Pd3BBi in Pm-3m, (310) surface; ML-DFT-r2SCAN; surface energy σ: 0.77 J/m^2
Hf3Mg7As2S16 in P-3c1, (01-12) surface; ML-r2SCAN+rVV10; surface energy σ: 0.67 J/m^2
Mg3Sc3Al5Ag in P3121, (10-10) surface; ML-DFT-r2SCAN; surface energy σ: 1.20 J/m^2
IrW3 in Pm-3n, #223, (221) face; ML-r2SCAN+rVV10; surface energy σ: 3.68 J/m^2
CoCuAgSiTeS3 in P1, #1, (010) face; ML-DFT-r2SCAN; surface energy σ: 0.39 J/m^2
SnTh3Ge2 in Cmcm, #63, (001) face; ML-r2SCAN+rVV10; surface energy σ: 1.24 J/m^2
Rb2NpI2Br4 in C2/m, (010) surface; ML-r2SCAN+rVV10; surface energy σ: 0.17 J/m^2
In2TiZr9 in Pmmm, #47, (112) face; ML-DFT-r2SCAN; surface energy σ: 1.68 J/m^2